Estimated by a model fitted to DFT

Compound  Theory  Remark  Interfacial work of separation [J/m²]
P4/nmm HfSiS(001) on Pnma CaH2(001)  ML-predicted r2SCAN+rVV10  this method failed a lab check: work of separation  0.53
Ca (001) on a SnO2 (110) (rutile type) substrate  ML-predicted r2SCAN+rVV10  this method failed a lab check: a work of adhesion's change between two substrates  3.08
film of VRh3 (110) on LaNi2 (110)  ML-predicted r2SCAN+rVV10  -  4.37
Pb (111) on a CoSi (110) (FeSi type) substrate  ML-predicted r2SCAN+rVV10  this method has passed no lab check, and failed one on pairs that react  1.29
film of V3B2 (201) on GaP (100)  ML-predicted r2SCAN+rVV10  this method failed a lab check: work of separation  3.02
film of NdGa2 (0001) on BaSnF6 (11-20)  ML-predicted r2SCAN+rVV10  this method failed a lab check: work of separation  2.68
film of TbTe (100) on CoSn (10-10)  ML-predicted r2SCAN+rVV10  -  1.72
film of DyH2 (111) on 4H SiC (0001)A  ML-predicted r2SCAN+rVV10  this method failed a lab check: work of separation  3.15
film of NaErS2 (10-14) on CaZrO3 (010)  ML-predicted r2SCAN+rVV10  -  1.53
Zn(0001) on Li2CO3(001) (zabuyelite structure)  ML-predicted r2SCAN+rVV10  this method failed a lab check: a work of adhesion's change between two substrates  0.28
Pnma Sr3GeO(010) on R-3c AlF3(01-12)  ML-predicted r2SCAN+rVV10  -  1.55
film of LaMg2 (111) on Zr2N2S (0001)  ML-predicted r2SCAN+rVV10  this method failed a lab check: work of separation  2.16
P6/mmm YB2(10-10) on P63/mcm Zr5Al3C(10-11)  ML-predicted r2SCAN+rVV10  -  4.64
film of Co2B (101) on Li (110)  ML-predicted r2SCAN+rVV10  -  2.6
film of PaN (111) on Re (0001)  ML-predicted r2SCAN+rVV10  -  4.81
film of VRh3 (100) on CdZnTe2 (100) [zincblende (110)]  ML-predicted r2SCAN+rVV10  this method failed a lab check: work of separation  2.23